Learned estimates of DFT results for materials that may not exist (not simulated directly):

I-42d MgGeAs2(110) on Pm-3m Na3OCl(110) | ML-r2SCAN+rVV10 with HSE06 band edges | CBO (MgGeAs2 − Na3OCl): -1.44 eV
CdGaAlGeP4 (space group #198) | ML-r2SCAN | mass density: 3.92 g/cm³
PrNb2Ni3PS9 (space group #62) | ML-r2SCAN | E_bind of the hole polaron: 21.7 meV
La3Rh2SbZn3 (space group #189) | ML-r2SCAN (remark: probably metallic, and in good metals electrons carry most of the heat) | amorphous limit of the lattice thermal conductivity: 0.542 W/(m·K)
CaPd2Rh (space group #63) | ML-r2SCAN | real part ε1 of the complex permittivity for 633 nm light: -7.1
CoNi4RhAu4 (space group I4/mmm) | ML-r2SCAN | percentage of solar radiation absorbed by an opaque slab: 28.2 %
Mn3Tl4AgPtCl14 (space group #40) | ML-r2SCAN+U+rVV10 | energy separation to the next valence band of the same spin: 0.024 eV
Y9Zr4Ti2Te3O21 (space group #148) | ML-r2SCAN | effective electron mass in the c direction: 2.9 m0